ML-r2SCAN+rVV10 gives S6Sn5Sr [C2/m] a mean electron effective mass of 0.214 m_e.
ML-r²SCAN predicts that AgCoH6Rb2 [P-3m1] has a mean electron effective mass of 1.10 m_e.
ML-r²SCAN gives Cu2MgSnTe4 [I-42m] a bulk modulus of 47.0 GPa.
ML-r2SCAN with HSE06 band edges gives a V2H/AlN(0001) Schottky junction (remark: this method failed a lab check) an electron barrier of 2.08 eV.
ML-r2SCAN with HSE06 band edges predicts that lithium at the zinc position (Li(Zn)) in BBaFO3Zn [P-6] (in the growth environment that most promotes this defect) (remark: further charges may be stable) has a formation energy with Fermi level in mid gap of 0.28 eV.
ML-r²SCAN gives the Fe3Rh(211) surface [Pm-3n] a work function of 4.23 eV.
ML-r²SCAN predicts that CaPt deposited on HfO2 (remark: a learned potential made the glass; this method failed a lab check) has an effective work function of 3.39 eV.
ML-r²SCAN predicts that crystalline AuOs deposited on Al2O3 (remark: a learned potential made the glass) has a unrelaxed work of separation of 0.97 J/m².
ML-HSE predicts that Ba7Y2Sc2Si3O19 [Ama2] has an electronic permittivity of 3.42.
ML-GGA-PBEsol gives the Nb2Sc2SnV(001) surface [P4/mmm] a surface energy of 1.32 J/m2.
ML-RPBE gives the AlCo3Sn2(0001) surface [P6/mmm] an adsorption energy of Cl by RPBE of -0.88 eV.
ML-r²SCAN predicts that K6Y3Bi5Se6O5 [P-1] has a bulk modulus of 29.5 GPa.
ML-r2SCAN+rVV10 gives Cmc21 ZrGeTe4(010) on R-3m CuInO2(01-12) (remark: this method failed a lab check) a work of separation of 0.44 J/m².
ML-r²SCAN predicts that amorphous Al0.74B0.16Ga0.1 (remark: a learned potential made the glass) has a formation energy of 0.09 eV/atom.
ML-r²SCAN predicts that the AlHo2Mn3(0001) surface [R-3m] has a surface energy of 1.56 J/m2.
ML-r²SCAN predicts that Mg2O4Zr [Imma] (absolute temperature 300 K) has an isotopically pure lattice thermal conductivity of 15.8 W/(m K).
ML-HSE06 with spin–orbit coupling predicts that InP0.9375As0.0625/InP, pseudomorphic on In0.125Ga0.875Sb(110) (remark: this method failed a lab check) has an electron barrier from the first layer into the second of 0.02 eV.
ML-r2SCAN+rVV10 predicts that BiK3Sc2Se6 [C2/m] has a mean electron effective mass of 1.57 m_e.
ML-HSE06 with spin–orbit coupling predicts that Si/Ge0.0625Si0.9375, pseudomorphic on Si0.75Ge0.25(001) (remark: this method failed a lab check) has an electron barrier from the first layer into the second of 0.05 eV.
an ML model of the study of adsorption in HSE06 (starting from r2SCAN's structures) gives the O5Ta2(10-1) surface [C2] an adsorption energy of H2O by HSE06 of -1.00 eV.
ML-r2SCAN with HSE06 band edges predicts that PtIn2 on β-Ga2O3(-201) (remark: this method failed a lab check) has an electron barrier of 0.66 eV.
ML-r2SCAN+rVV10 gives a neutral arsenic vacancy (V(As)) in AgAsS [Pnma] (in the arsenic-rich limit) a formation energy of 1.29 eV.
ML-r²SCAN predicts that a dilute Ca solute in Bi [Im-3m] has a heat of solution from its element of -1.64 eV.
ML-r²SCAN gives B12Ca2H17TcU [Pmn2_1] a mean electron effective mass of 4.6 m_e.
ML-r²SCAN predicts that Co3Pt4Rh4VW4 [Cm] has a formation energy of -0.22 eV/atom.
ML-r²SCAN gives Ge8RhSc4 [Pmm2] a plasma frequency of 3.98 eV.
ML-r²SCAN predicts that CsF7Tl2 [Cmmm] has a hole mass of 4.5 m_e.
ML-r²SCAN gives KN21O6Ti24 [C2/m] a bulk modulus of 151 GPa.
ML-r2SCAN+rVV10 gives a neutral sulfur vacancy (V(S)) in AlLiS2 [I-42d] (in the sulfur-rich limit) a formation energy of 4.35 eV.
ML-r²SCAN gives O24SSe3Sr12 [P2_1] a formation energy of -2.35 eV/atom.
ML-r²SCAN predicts that the Cu3In(11-20) surface [Pm-3m] has a work function of 4.43 eV.
ML-r²SCAN predicts that ordered Na6ScTa3Si4.5Ge1.5O24 [P1] has a mean electron effective mass of 2.65 m_e.